Predictions of a model fitted to DFT for possibly hypothetical materials (not simulated directly)

ML-r2SCAN+rVV10 with HSE06 band edges predicts that Pnma GeS(100) covered by Pnnm PtO2(100), coincidence cell 2 has a band offset VBM(PtO2) − VBM(GeS) of -0.53 eV.
ML-r2SCAN+rVV10 with HSE06 band edges predicts that R-3m BaGeF6(11-20) covered by Pa-3 ZnSe2(100) has a band offset VBM(ZnSe2) − VBM(BaGeF6) of 5.35 eV.
ML-r2SCAN+rVV10 with HSE06 band edges gives I4mm Pb2ZrTiO6(100) [perovskite (110)] covered by Fm-3m Li3Sb(110) a band offset VBM(Li3Sb) − VBM(Pb2ZrTiO6) of 2.98 eV.
ML-r2SCAN+rVV10 with HSE06 band edges gives P21/c HfO2(10-1) on F-43m CdTe(110) a band offset VBM(HfO2) − VBM(CdTe) of -2.41 eV.
ML-r2SCAN+rVV10 with HSE06 band edges predicts that Cmc2_1 BaZnF4(010) covered by P6_3/mmc SrIn2P2(0001) has a band offset VBM(SrIn2P2) − VBM(BaZnF4) of 5.33 eV.
ML-r2SCAN+rVV10 with HSE06 band edges predicts that P-1 HfZrO4(001) [baddeleyite (001)] covered by I4_1/amd BaCu2O2(100) has a band offset VBM(BaCu2O2) − VBM(HfZrO4) of 2.06 eV.
ML-r2SCAN+rVV10 with HSE06 band edges gives F-43m CdS(111)A covered by Fm-3m NaF(100) a band offset VBM(NaF) − VBM(CdS) of -3.62 eV.
ML-r2SCAN+rVV10 with HSE06 band edges gives P2_13 RuSi(110) covered by Fd-3m ZnFe2O4(110) a band offset VBM(ZnFe2O4) − VBM(RuSi) of -1.79 eV.
ML-r2SCAN+rVV10 with HSE06 band edges gives Ia-3 In2O3(110) covered by Fm-3m PbTe(110) a band offset VBM(PbTe) − VBM(In2O3) of 2.62 eV.
ML-r2SCAN+rVV10 with HSE06 band edges gives P-3m1 SnSe2(0001) covered by Cmce KO(111) a band offset VBM(KO) − VBM(SnSe2) of 0.18 eV.
ML-r2SCAN+rVV10 with HSE06 band edges predicts that I-42d AgAlS2(101) covered by F-43m GaP(110) has a band offset VBM(GaP) − VBM(AgAlS2) of 0.82 eV.
ML-r2SCAN+rVV10 with HSE06 band edges gives Pnma PbBr2(100) covered by Fddd BaAu2P4(001) a band offset VBM(BaAu2P4) − VBM(PbBr2) of 2.04 eV.